formula & symmetry & theory & E_coh per atom [eV atom⁻¹] \\
\hline
La6Mn17Co9Sn12C2 & Cm, no. 8 & ML-r2SCAN & 4.07 \\
Y2ScNi4Hf4 & Immm, no. 71 & ML-r2SCAN & 5.49 \\
Rb2ThTe3 & C2/m, no. 12 & ML-r²SCAN+rVV10 & 4.04 \\
ArSe2 & P6/mmm, no. 191 & ML-r²SCAN+rVV10 & 2.17 \\
BaLu4Hf3N8 & R-3m, no. 166 & ML-r2SCAN & 6.64 \\
SrCdO2 & Pna2_1, no. 33 & ML-r2SCAN & 4.19 \\
Ti4TaPd3 & P4/mmm, no. 123 & ML-r2SCAN & 5.24 \\
Zn2GeTe4 & I-4, no. 82 & ML-r2SCAN & 2.61 \\
Ba2In3Ga & Cm, no. 8 & ML-r2SCAN & 2.98 \\
TaCo2Ru & P4/mmm, no. 123 & ML-r2SCAN & 6.09 \\
NbAl2C3 & P6_3/mmc, no. 194 & ML-r²SCAN+rVV10 & 6.42 \\
LaNiRhAs2 & P4/nmm & ML-r2SCAN & 4.96 \\
La6Fe2Ni2Te7S7 & P2_1, no. 4 & ML-r2SCAN & 4.80 \\
YCuSi2 & P2_1/m, no. 11 & ML-r2SCAN & 4.89 \\
Na3Mg4Ti2Nb3Ag6Sn2 & P4/mmm, no. 123 & ML-r2SCAN & 3.19 \\
LaIn3O3 & P3, no. 143 & ML-r2SCAN & 4.75 \\